Machine-learning estimates, not calculations

crystal; theory; remark; ideal work of separation [J/m²]
rhombohedral yttrium oxyfluoride (0001) covered by γ′-Cu3Al(100); ML-estimated r2SCAN+rVV10; this method failed a lab check: work of separation; 0.46
rutile iridium oxide (110) covered by cubic Pd13Te3(100); ML-estimated r2SCAN+rVV10; -; 2.38
I41md NbP(101) on Pm-3m YbHg(111); ML-estimated r2SCAN+rVV10; -; 2.23
stannite Cu2CdGeTe4(001) covered by tetragonal Mn3Ga(001); ML-estimated r2SCAN+rVV10; this method failed a lab check: work of separation; 1.9